Every entry in this file is a machine-learned estimate of what the listed functional would return, not a calculated or measured result. Some random noise has been added.

Estimated work of separation (relaxed separated slabs minus the joined interface, per unit area, with the impurity on its preferred side) for B-type pentoxide-structured niobium pentoxide (110) covered first with H at an areal density of 4.1 nm^-2 and then with nickel(001) (remark: this method failed a lab check: a work of adhesion's change between two substrates) (ML-predicted r2SCAN+rVV10): about 1.41 J/m².
Going by ML-predicted r2SCAN+rVV10, the relaxed work of adhesion for cobalt(0001) deposited over 11.6 atoms/nm² of Cl on N-terminated δ-MoN-structured molybdenum mononitride (11-20) (remark: this method has passed no lab check, and failed one on pairs that react) should be about 1.0 J/m².
The ML-predicted r²SCAN number for the relaxed adhesion energy (work per area to split the interface, minimized over which surface keeps the impurity) of the rhenium(0001)/molybdenum disilicide-structured molybdenum disilicide (001) interface after the addition of 9.8 atoms of C per square nanometre (remark: not checked against measurements) is 2.83 J/m².
ML-predicted HSE puts the association energy for neutral pair from neutral constituents (> 0 is attractive) for an interstitial fluorine atom next to substitutional zirconium in diamond-cubic germanium (Fd-3m) at about 1.9 eV.
ML-predicted HSE puts the binding energy of the complex (neutral pair from neutral constituents, positive means attraction) for a complex of Si-site Ga and Si-site vanadium in zinc-blende Si0.5Ge0.5 (F-43m, no. 216, an ordered alloy) at 1.31 eV.
Note that the ML-predicted r²SCAN bulk-to-interface segregation energy for substitutional Sb at the plane of contact between zirconium monosilicide and germanium(110) (remark: an idealized interface) is -1.5 eV.
Going by ML-predicted r2SCAN+rVV10, the film-substrate work of separation (including relaxation, with the impurity remaining on the surface where it is more stable) for silver(001) on Ta-terminated tantalum nitride (0001) (ε-TaN type) with 6.0 atoms/nm² of Ti where the two meet (remark: this method has passed no lab check, and failed one on pairs that react) should be 3.3 J/m².
We report the ML-predicted r²SCAN work of separation (relaxed separated slabs minus the joined interface, per unit area, with the impurity on its preferred side) for the gallium(010)/ζ-Fe2N-structured ditungsten carbide (111) interface after the addition of F impurities at 7.5e14 cm⁻² (remark: not checked against measurements) as 0.99 J/m².
The ML-predicted HSE prediction for the binding energy (positive if they attract) (between neutral defects) of a vacancy–hafnium defect pair (V_Ga–Hf_In) in CuAu-I ordered In0.5Ga0.5As (an ordered alloy) is 0.76 eV.
Next is a pair made of the Pt interstitial and a Ca substitutional on Ge (Pt_i–Ca_Ge) in zincblende Si0.5Ge0.5 (F-43m, #216, modeled as an ordered alloy), where ML-predicted HSE puts the binding energy (positive if they attract) (between neutral defects) at 3.11 eV.
The ML-predicted HSE binding energy Eb (isolated defects minus complex) for neutral defects for a Co-on-Ge substitution complexed with a P-on-Si substitution in zinc blende Si₀.₅Ge₀.₅ (No. 216, an ordered alloy) is 1.8 eV.
Within the ML-predicted r²SCAN approximation, the interfacial segregation energy for interstitial Pd at the junction of Hf<sub>3</sub>Si<sub>2</sub> and silicon(001) (remark: an idealized interface) takes the value -1.4 eV.
In the case of the Mo-Bi pair (Moᵢ–Bi_Ge) in Ge, the binding energy (neutral pair from neutral constituents, isolated defects minus complex) from ML-predicted HSE is 0.3 eV.
In ML-predicted r²SCAN, the work of separation (relaxed, with the impurity staying on whichever surface gives the lower energy) associated with calcium(001) on aluminium diboride-structured scandium diboride (10-11) with 1.3e15 atoms/cm² of Mn trapped beneath the film (remark: not checked against measurements) is 2.46 J/m².
Based on ML-predicted HSE, the binding energy (positive if they attract) (between neutral defects) for Br on Ge's site next to P on Si's site in zinc-blende SiGe (F-43m, an ordered alloy) is estimated at 1.9 eV.
Based on ML-predicted HSE, the binding energy (positive if they attract) (between neutral defects) for a complex of a substitutional C atom and a substitutional Mo atom in diamond-cubic Ge (Fd$\bar{3}$m, cubic) is estimated at 1.3 eV.
The ML-predicted r²SCAN number for the bulk-to-interface segregation energy of interstitial Na placed at the zinc-on-silicon(110) interface (remark: an idealized interface) is -1.18 eV.
Based on ML-predicted HSE, the complex binding energy (positive = bound) for neutral pair from neutral constituents for the Fe–Sr complex (Fe_i–Sr_Ge) in zincblende Si0.5Ge0.5 (ordered alloy) is estimated at about 2.54 eV.
